interface of In0.1875Al0.6875Ga0.125N with AlxGa1−xN (x = 0.125), pseudomorphic on GaN(10−10); ML-HSE06 with spin–orbit coupling (remark: this method failed a lab check); valence band offset (In0.1875Al0.6875Ga0.125N relative to Al0.125Ga0.875N): -0.2 eV
PtSb/GaSb(110); ML-r²SCAN; specific interfacial energy: 0.4 J m⁻²
(11-20)-oriented PdB surface [P-3m1, no. 164]; ML-r²SCAN; surface energy per unit area: 1.6 J m⁻²
Mo3Ta/a-SiO2 stack; ML-r²SCAN (remark: a learned potential made the glass); unrelaxed work of separation: 2.0 J m⁻²
(0001)-oriented PtAu2Sn6 surface [P-31m, no. 162]; ML-r²SCAN; E_vac − E_F: 4.3 eV
Hf15.4Al12.7Pb7.3Y3.1O61.6 glass; ML-r²SCAN with HSE06's shift (remark: a learned potential made the glass; this method failed a lab check); predicted Tauc gap: 4.1 eV
interface of In0.0625Al0.4375Ga0.5N with GaN, pseudomorphic on AlN(0001); ML-HSE06 with spin–orbit coupling (remark: this method failed a lab check); conduction band offset (GaN relative to In0.0625Al0.4375Ga0.5N): -0.3 eV
(02-21)-oriented CuSn surface [R-3m, no. 166]; ML-r²SCAN+rVV10; E_vac − E_F: 4.4 eV
OsO2(110) (rutile structure) with a Pt(001) overlayer; ML-r²SCAN+rVV10 (remark: this method failed a lab check); interfacial work of separation: 2.2 J m⁻²
CsMnVBr6 [C2, no. 5]; ML-r²SCAN+U+rVV10; m_h*: 6 m₀
WSi-terminated W5Si3(110) (W5Si3 structure) with an Ir(001) overlayer; ML-r²SCAN+rVV10 (remark: this method failed a lab check); interfacial work of separation: 5.9 J m⁻²
(0001)-oriented Y3WS6Br3 surface [P63/m, no. 176]; ML-r²SCAN+rVV10; surface energy per unit area: 0.2 J m⁻²
Fm-3m NdSe(100) on F-43m ZnSe(110); ML-r²SCAN+rVV10 (remark: this method failed a lab check); interfacial work of separation: 0.8 J m⁻²
Si21.8Ga6.4Nb5.4O66.5 glass; ML-r²SCAN (remark: a learned potential made the glass); ε(0): 5.8
In0.625Al0.0625Ga0.3125P/Al0.25Ga0.75As0.9375Sb0.0625 on GaAs(001); ML-HSE06 with spin–orbit coupling (remark: this method failed a lab check); conduction band offset (Al0.25Ga0.75As0.9375Sb0.0625 relative to In0.625Al0.0625Ga0.3125P): 0.1 eV
PbYS2 [R-3m, no. 166]; ML-r²SCAN+rVV10; bulk modulus B_0: 58 GPa
wurtz-stannite Ag2ZnSiS4, lithium incorporated on the zinc sublattice; ML-HSE06 (remark: further charges may be stable); transition level ε(0/−) measured from the VBM: 0.1 eV
Cu3Ga [Pmmn, no. 59], copper–gallium anti-site defect pair, charge: 0; ML-r²SCAN; formation energy of a close antisite pair: 0.4 eV
Cu with Li in solid solution (900 K); ML-r²SCAN; segregation free energy at grain boundaries (ΔF_seg): -0.2 eV
(113)-oriented K3LiY2C36 surface [P4/mmm, no. 123]; ML-r²SCAN; E_vac − E_F: 3.0 eV
TaN(100)/1L WSi2N4; ML-r²SCAN+rVV10 with HSE06 band edges (remark: this method failed a lab check); electron injection barrier: 0.1 eV
Sr2ZrGe2Pb2O12 [P21/c]; ML-r²SCAN; predicted E_gap: 2.1 eV
Mn3Al4 [Pnma], (001) surface; ML-r²SCAN; surface energy per unit area: 1.5 J m⁻²
AgTeO4 [P63cm, no. 185]; ML-r²SCAN; electron effective mass: 2.1 m₀
(100)-oriented AgHgZnTe3 surface [C2/m, no. 12]; ML-r²SCAN+rVV10; E_vac − E_F: 5.3 eV
BaCaMgP2 [P3m1, no. 156]; ML-r²SCAN; static dielectric constant: 15
Sc3RhGe3Sn2 [P-62m, no. 189]; ML-r²SCAN; bulk modulus B_0: 90 GPa
Ga2YHg3 [Cmmm]; ML-r²SCAN; free-carrier plasma frequency: 5.9 eV
PbLa2ZnS5 [I4/mcm, no. 140]; ML-r²SCAN; shear modulus G: 32 GPa
(001)-oriented SrP2 surface [P21/c, no. 14]; ML-r²SCAN; surface energy per unit area: 0.7 J m⁻²
Hf2CdC [Cmcm, no. 63], neutral vacant cadmium site, Cd-rich; ML-r²SCAN; formation enthalpy: 1.8 eV
2L 1T-Nb2CS2; ML-r²SCAN+rVV10 (remark: this method failed a lab check); work of adhesion: 0.39 J m⁻²